Provenance: each value below was estimated by a machine-learned model emulating the named method, and none was calculated or measured. Some random noise has been added.

For the La(001)/GaN(11-20) boundary decorated with C at a dose of 7.9e14 cm^-2 (remark: not checked against measurements), estimated r2SCAN gives the work of separation as 1.19 J m-2.
When the Bi(0001)/Ta2C(01-12) interface after the addition of 2.2 atoms of C per square nanometre (remark: this method has passed no lab check, and failed one on pairs that react) is treated with estimated r2SCAN+rVV10, the interfacial work of separation is about 1.6 J m-2.
The estimated r2SCAN+rVV10 work of adhesion (energy per area to part the interface into relaxed surfaces, leaving the impurity where the energy is lower) for an overlayer of In(101) on Ni2Si(210) with an amount of P equivalent to 1/4 ML at the buried interface (remark: this method has passed no lab check, and failed one on pairs that react) is about 1.74 J m-2.
Estimated interfacial work of separation (both surfaces relaxed, impurity retained by the one that binds it more strongly) for an overlayer of Pb(111) on YF3(111) with 4.2 atoms of Cl per square nanometre at the buried interface (remark: this method failed a lab check: a work of adhesion's change between two substrates) (estimated r2SCAN+rVV10): 0.5 J m-2.
Within estimated r2SCAN, the work of separation (relaxed, with the impurity staying on whichever surface gives the lower energy) for W(110) on Ti-terminated Ti5Si3(0001) with 6.3e14 H atoms per square centimetre trapped beneath the film (remark: not checked against measurements) comes to 2.7 J m-2.
This section concerns the interface between Cu(111) and B-terminated ReB2(0001) containing 3.9 atoms of Ti per square nanometre (remark: not checked against measurements), whose interfacial work of separation in estimated r2SCAN is about 1.67 J m-2.
For reference, the estimated r2SCAN separation energy per unit area (after relaxation, impurity kept on the side that minimizes the energy) for an interface holding 4.1 atoms/nm² of Mg between Ag(001) and BeAl2O4(100) (remark: not checked against measurements) is 2.2 J m-2.
Estimated r2SCAN+rVV10 puts the interfacial work of separation (both surfaces relaxed, impurity retained by the one that binds it more strongly) for Ag(111) on Si-terminated V3Si(111) with 11.5 C atoms per square nanometre trapped beneath the film (remark: this method has passed no lab check, and failed one on pairs that react) at 1.4 J m-2.
Applied to Au(111) deposited over B at a dose of 1.3e15 cm^-2 on Ti-terminated Ti2SC(0001) (remark: not checked against measurements), estimated r2SCAN gives the work of separation after relaxation as about 2.5 J m-2.
The work of separation (relaxed separated slabs minus the joined interface, per unit area, with the impurity on its preferred side) obtained with estimated r2SCAN for the Ag(001)/quartz-structured SiO2(0001) junction incorporating F at a coverage of 1.08 ML (remark: not checked against measurements) is 0.02 J m-2.
